Output of a DFT surrogate for known or invented materials

[ML-r2SCAN meta-GGA] a-HfO₂ covered by crystalline MoTiN₂ (remark: a learned potential made the glass; this method failed a lab check): effective work function = 3.8 eV
[ML-r2SCAN+rVV10] a-Te₀.₇₆W₀.₁₄Nb₀.₁Ox (remark: a learned potential made the glass): mass density ρm = 5.7 g/cc
[ML-r2SCAN meta-GGA] ZnGaAl2 (P4/mmm), (101) surface: WF = 4.2 eV
[ML-r2SCAN meta-GGA] Pt₃S₈V₂ (Pbam, No. 55): effective hole mass = 1.6 mₑ